Machine-learning estimates for possibly hypothetical materials (not first-principles results)

We ran ML-r2SCAN+rVV10 on AsBa4O (space group Cm, No. 8) and found that its bare plasma frequency ωpl is 1.08 eV.
When Fe3Be4 (space group Immm) is calculated with ML-r²SCAN, the bare plasma frequency ωpl is 5.23 eV.